crystal; symmetry; case; functional; remark; result
Hf3In4Bi2Pd3O18; #5; fluorine substituting for oxygen, in the growth that favours it most; ML-r2SCAN with HSE06 band edges; further charges may be stable; defect formation energy with E_F halfway between the VBM and CBM 0.54 eV
MgSnAsP; #24; lithium substituting for magnesium, in the growth that favours it most; ML-r2SCAN+rVV10 with HSE06 band edges; further charges may be stable; defect formation energy with E_F halfway between the VBM and CBM 0.78 eV
CdGeAs2; #122; interstitial hydrogen; an ML model of the study of a defect (r2SCAN, against HSE06's band edges); further charges may be stable; formation energy of the defect with the Fermi level at mid-gap, under growth conditions that favour it 1.31 eV
lithium platinum titanium oxide Li4PtTiO6; #5; nitrogen substituting for oxygen; an ML model of the study of a defect (r2SCAN, against HSE06's band edges); further charges may be stable; formation energy of the defect with the Fermi level at mid-gap, under growth conditions that favour it 3.79 eV
platinum sulfide PtS2; #166; iodine substituting for sulfur, in the growth that favours it most; ML-r2SCAN+rVV10 with HSE06 band edges; further charges may be stable; defect formation energy with E_F halfway between the VBM and CBM 1.89 eV
barium tin niobium oxide Ba6SnNb4O18; #166; fluorine substituting for oxygen, in the growth that favours it most; ML-r2SCAN with HSE06 band edges; further charges may be stable; defect formation energy with E_F halfway between the VBM and CBM -0.31 eV
barium aluminum iridium oxide Ba5AlIr2O11; #62; oxygen-site vacancy, in the growth that favours it most; ML-r2SCAN with HSE06 band edges; further charges may be stable; defect formation energy with E_F halfway between the VBM and CBM 1.25 eV
barium titanium oxide Ba4Ti3O10; #42; interstitial sulfur; an ML model of the study of a defect (r2SCAN, against HSE06's band edges); further charges may be stable; formation energy of the defect with the Fermi level at mid-gap, under growth conditions that favour it 3.95 eV
ordered Mg0.5Zn0.5Se; #122; germanium substituting for magnesium, in the growth that favours it most; ML-r2SCAN+rVV10 with HSE06 band edges; further charges may be stable; defect formation energy with E_F halfway between the VBM and CBM 1.14 eV
barium thorium oxide BaThO3; #160; niobium substituting for thorium, in the growth that favours it most; ML-r2SCAN with HSE06 band edges; further charges may be stable; defect formation energy with E_F halfway between the VBM and CBM 0.31 eV
ordered In0.875Ga0.125As; #216; arsenic-on-gallium antisite defect, in the growth that favours it most; ML-r2SCAN+rVV10 with HSE06 band edges; further charges may be stable; defect formation energy with E_F halfway between the VBM and CBM 1.03 eV
magnesium calcium tungsten oxide Mg2CaWO6; #14; calcium-on-magnesium antisite defect, in the growth that favours it most; ML-r2SCAN with HSE06 band edges; further charges may be stable; defect formation energy with E_F halfway between the VBM and CBM 0.64 eV
hafnium zirconium tin oxide HfZr3Sn4O12; #7; sulfur substituting for oxygen; an ML model of the study of a defect (r2SCAN+rVV10, against HSE06's band edges); further charges may be stable; formation energy of the defect with the Fermi level at mid-gap, under growth conditions that favour it 1.59 eV
Cu6Cd3Sn3Se4S8; Cm; interstitial H; an ML model of the study of a defect (r2SCAN, against HSE06's band edges); further charges may be stable; formation energy of the defect with the Fermi level at mid-gap, under growth conditions that favour it 1.25 eV
ordered Sc0.25Ga0.75N; #8; zinc substituting for gallium, in the growth that favours it most; ML-r2SCAN with HSE06 band edges; further charges may be stable; defect formation energy with E_F halfway between the VBM and CBM 1.22 eV
NiSi3P4; #121; silicon-on-nickel antisite defect, in the growth that favours it most; ML-r2SCAN+rVV10 with HSE06 band edges; further charges may be stable; defect formation energy with E_F halfway between the VBM and CBM 1.41 eV
InGaAs2; I-42d; interstitial H, in the growth that favours it most; ML-r2SCAN+rVV10 with HSE06 band edges; further charges may be stable; defect formation energy with E_F halfway between the VBM and CBM 1.73 eV
silver cadmium tin sulfide Ag2CdSnS4; #124; phosphorus substituting for sulfur, in the growth that favours it most; ML-r2SCAN with HSE06 band edges; further charges may be stable; defect formation energy with E_F halfway between the VBM and CBM 1.82 eV
Y3BTe2O4; #47; interstitial hydrogen; an ML model of the study of a defect (r2SCAN, against HSE06's band edges); further charges may be stable; formation energy of the defect with the Fermi level at mid-gap, under growth conditions that favour it 1.18 eV
orthorhombic Bi2SiO5; #36; arsenic substituting for silicon, in the growth that favours it most; ML-r2SCAN with HSE06 band edges; further charges may be stable; defect formation energy with E_F halfway between the VBM and CBM 0.47 eV
MgB7; Imma; Ta on B's site; an ML model of the study of a defect (r2SCAN, against HSE06's band edges); further charges may be stable; formation energy of the defect with the Fermi level at mid-gap, under growth conditions that favour it 5.53 eV
CaNbO4; P-1; Ru on Nb's site; an ML model of the study of a defect (r2SCAN, against HSE06's band edges, with one trapped carrier's self-interaction removed); further charges may be stable; formation energy of the defect with the Fermi level at mid-gap, under growth conditions that favour it 0.05 eV
rubidium palladium selenide Rb2Pd3Se4; #70; zinc substituting for rubidium, in the growth that favours it most; ML-r2SCAN+rVV10 with HSE06 band edges; further charges may be stable; defect formation energy with E_F halfway between the VBM and CBM 2.03 eV
LaAsO3; P21/c; N on O's site; an ML model of the study of a defect (r2SCAN, against HSE06's band edges, with one trapped carrier's self-interaction removed); further charges may be stable; formation energy of the defect with the Fermi level at mid-gap, under growth conditions that favour it 2.17 eV
GeS2; P-3m1; interstitial Au; an ML model of the study of a defect (r2SCAN+rVV10, against HSE06's band edges); further charges may be stable; formation energy of the defect with the Fermi level at mid-gap, under growth conditions that favour it 0.65 eV
barium calcium oxide Ba2CaO3; #164; interstitial copper; an ML model of the study of a defect (r2SCAN, against HSE06's band edges); further charges may be stable; formation energy of the defect with the Fermi level at mid-gap, under growth conditions that favour it 1.75 eV
GaAlSi2Se2; #166; selenium-site vacancy, in the growth that favours it most; ML-r2SCAN+rVV10 with HSE06 band edges; further charges may be stable; defect formation energy with E_F halfway between the VBM and CBM 2.16 eV
LiInSeS; #160; magnesium substituting for lithium, in the growth that favours it most; ML-r2SCAN+rVV10 with HSE06 band edges; further charges may be stable; defect formation energy with E_F halfway between the VBM and CBM -0.24 eV
Ag3SO4; #225; bromine substituting for oxygen; an ML model of the study of a defect (r2SCAN, against HSE06's band edges, with one trapped carrier's self-interaction removed); further charges may be stable; formation energy of the defect with the Fermi level at mid-gap, under growth conditions that favour it 2.23 eV
kotoite-type Cd3(BO3)2; -; interstitial hydrogen; an ML model of the study of a defect (r2SCAN, against HSE06's band edges); further charges may be stable; formation energy of the defect with the Fermi level at mid-gap, under growth conditions that favour it 0.39 eV
TlAlP2; P-4m2; N on P's site; an ML model of the study of a defect (r2SCAN, against HSE06's band edges); further charges may be stable; formation energy of the defect with the Fermi level at mid-gap, under growth conditions that favour it 2.30 eV
magnesium cadmium telluride MgCd2Te3; #36; tellurium interstitial, in the growth that favours it most; ML-r2SCAN with HSE06 band edges; further charges may be stable; defect formation energy with E_F halfway between the VBM and CBM 1.63 eV